Formula	Symmetry	System	Method	Remark	Result
CaFe2O4-type O₄SrY₂	-	-	ML-r2SCAN, quasi-harmonic to first order	-	mean linear thermal expansion at 300 K by r2SCAN 10 10⁻⁶/K
As₃CdGaSi	C222₁	-	ML-HSEsol	-	static dielectric constant 13
BiScTe3	R3m	Sb on Bi's site, in the growth that favours it most	ML-r2SCAN+rVV10 with HSE06 band edges	further charges may be stable	formation energy with Fermi level in mid gap -0.1 eV
Al₂Mg₆Si	P6̄2m	-	ML-r2SCAN	-	shear modulus 29 GPa
In₀.₅Ga₀.₅As₀.₉₃₇₅Sb₀.₀₆₂₅/In₀.₅Ga₀.₅P₀.₅Sb₀.₅ heterojunction, pseudomorphic on GaSb(001)	-	-	ML-HSE06 + SOC	this method failed a lab check	hole barrier from the first layer into the second 0.0 eV
glassy La₀.₄₅Si₀.₄₂Al₀.₁₃O₁.₀₂N₀.₄₆	-	-	ML-r2SCAN	a learned potential made the glass	formation energy -2.7 eV/atom
LaOPPt	I4/mmm	-	ML-r2SCAN+rVV10	-	bulk modulus 116 GPa
CsUH2IBr7	P-1	-	ML-HSE06	-	predicted band gap 2.6 eV
Ta2VRu2	R-3m	-	ML-r2SCAN	-	predicted band gap 0.0 eV
VRh/AlAs(001)	-	-	ML-r2SCAN	-	interface energy 0.5 J/m²
Hg₀.₁₂₅Zn₀.₅₆₂₅Cd₀.₃₁₂₅Se₀.₄₃₇₅Te₀.₅₆₂₅/In₀.₆₂₅Ga₀.₃₇₅As₀.₅P₀.₅ heterojunction, pseudomorphic on InP(001)	-	-	ML-HSE06 + SOC	this method failed a lab check	electron barrier from the first layer into the second -0.3 eV
intermetallic Zn₃NiMo₂₄W₈(3 0 1) surface	I4/mmm	-	ML-r2SCAN+rVV10	-	work function 4.7 eV
chromium oxide CrO₃	I4̄2d	(0 0 1) surface plane	ML-r2SCAN	-	surface energy 0.1 J/m2
yttrium indium telluride Y₃InTe₆	Cmc2₁	-	ML-r2SCAN+rVV10	-	predicted band gap 1.1 eV
lutetium lanthanum oxide LuLaO₃	Ibca	La_Lu–Lu_La double antisite, charge: 0	ML-r2SCAN	-	energy to exchange two nearby atoms 0.1 eV
In0.6875Al0.1875Ga0.125As/In0.1875Al0.8125As on In0.5Al0.5As(001)	-	-	ML-HSE06 + SOC	this method failed a lab check	electron barrier from the first layer into the second 0.7 eV